{"compound": "LaLiPF", "space_group": "P4/nmm", "method": "ML-r2SCAN shifted to the HSE06 gap", "refractive index at 589 nm (across c)": 3.44}
{"compound": "CaSbS2F", "space_group": "P4/nmm", "method": "ML-r2SCAN+rVV10 shifted to the HSE06 gap", "refractive index at 589 nm (across c)": 2.36}
{"compound": "Ag2InAlSe4", "space_group": "I-4", "method": "ML-r2SCAN+rVV10 shifted to the HSE06 gap", "refractive index at 589 nm (across c)": 2.87}
{"compound": "Ba3Er4O9", "space_group": "R32", "method": "ML-r2SCAN shifted to the HSE06 gap", "refractive index at 589 nm (across c)": 1.97}
{"compound": "Ac2AsH2Br", "space_group": "P-3m1", "method": "ML-r2SCAN shifted to the HSE06 gap", "refractive index at 589 nm (across c)": 3.02}
{"compound": "LiErS2", "space_group": "R-3m", "method": "ML-r2SCAN shifted to the HSE06 gap", "refractive index at 589 nm (across c)": 2.43}
{"compound": "BiGeTaO6", "space_group": "P42nm", "method": "ML-r2SCAN+U shifted to the HSE06 gap", "refractive index at 589 nm (across c)": 2.30}
{"compound": "Pb2GaKO6", "space_group": "R3", "method": "ML-r2SCAN+U shifted to the HSE06 gap", "refractive index at 589 nm (across c)": 2.32}
{"compound": "Sr7H12I2", "space_group": "P-6", "method": "ML-r2SCAN shifted to the HSE06 gap", "refractive index at 589 nm (across c)": 2.04}
{"compound": "Cu2ScAlTe4", "space_group": "I-4", "method": "ML-r2SCAN+rVV10 shifted to the HSE06 gap", "refractive index at 589 nm (across c)": 3.39}
{"compound": "LiP7", "space_group": "I41/acd", "method": "ML-r2SCAN shifted to the HSE06 gap", "refractive index at 589 nm (across c)": 3.09}
{"compound": "Li3Sc3TiS8", "space_group": "R-3m", "method": "ML-r2SCAN shifted to the HSE06 gap", "refractive index at 589 nm (across c)": 3.17}
{"compound": "Na3Ag3W2S6F6", "space_group": "R-3", "method": "ML-r2SCAN shifted to the HSE06 gap", "refractive index at 589 nm (across c)": 2.56}
{"compound": "KPaSe3", "space_group": "R-3", "method": "ML-r2SCAN+rVV10 shifted to the HSE06 gap", "refractive index at 589 nm (across c)": 2.83}
{"compound": "ZnPdF6", "space_group": "R-3", "method": "ML-r2SCAN shifted to the HSE06 gap", "refractive index at 589 nm (across c)": 1.87}
{"compound": "SrLaON", "space_group": "P4/mmm", "method": "ML-r2SCAN shifted to the HSE06 gap", "refractive index at 589 nm (across c)": 2.57}
{"compound": "La12PaTa3W4S12O24", "space_group": "I-4", "method": "ML-r2SCAN shifted to the HSE06 gap", "refractive index at 589 nm (across c)": 2.69}
{"compound": "Na2BaVF8", "space_group": "I-4m2", "method": "ML-r2SCAN shifted to the HSE06 gap", "refractive index at 589 nm (across c)": 1.50}
{"compound": "WGaIO6", "space_group": "P-31c", "method": "ML-r2SCAN shifted to the HSE06 gap", "refractive index at 589 nm (across c)": 2.50}
{"compound": "YCuSe2", "space_group": "P-421m", "method": "ML-r2SCAN shifted to the HSE06 gap", "refractive index at 589 nm (across c)": 3.11}
{"compound": "Sr4GeSe5", "space_group": "I4", "method": "ML-r2SCAN+rVV10 shifted to the HSE06 gap", "refractive index at 589 nm (across c)": 2.61}
{"compound": "Sm3Tl(NO3)2", "space_group": "P-3m1", "method": "ML-r2SCAN shifted to the HSE06 gap", "refractive index at 589 nm (across c)": 2.10}
{"compound": "Sr2RhTaO6", "space_group": "I4/m", "method": "ML-r2SCAN shifted to the HSE06 gap", "refractive index at 589 nm (across c)": 2.29}
{"compound": "Cs2PbI2Cl2", "space_group": "I4/mmm", "method": "ML-r2SCAN+rVV10 shifted to the HSE06 gap", "refractive index at 589 nm (across c)": 2.01}
{"compound": "MgSiTeO6", "space_group": "P-31c", "method": "ML-r2SCAN shifted to the HSE06 gap", "refractive index at 589 nm (across c)": 1.85}
{"compound": "Na2Ni(CO3)2", "space_group": "R-3", "method": "ML-r2SCAN+U shifted to the HSE06 gap", "refractive index at 589 nm (across c)": 1.73}
{"compound": "CsK2VSe4", "space_group": "I-42m", "method": "ML-r2SCAN+rVV10 shifted to the HSE06 gap", "refractive index at 589 nm (across c)": 2.75}
{"compound": "Cs2UI2Br4", "space_group": "I4/mmm", "method": "ML-r2SCAN+rVV10 shifted to the HSE06 gap", "refractive index at 589 nm (across c)": 1.85}
{"compound": "Ba3FeUS6", "space_group": "R-3c", "method": "ML-r2SCAN+rVV10 shifted to the HSE06 gap", "refractive index at 589 nm (across c)": 2.51}
{"compound": "KMnVCl6", "space_group": "P-31c", "method": "ML-r2SCAN+U shifted to the HSE06 gap", "refractive index at 589 nm (across c)": 1.79}
{"compound": "Bi3O4", "space_group": "P42/mbc", "method": "ML-r2SCAN shifted to the HSE06 gap", "refractive index at 589 nm (across c)": 2.44}
{"compound": "KHBr2", "space_group": "I4/mcm", "method": "ML-r2SCAN+rVV10 shifted to the HSE06 gap", "refractive index at 589 nm (across c)": 1.76}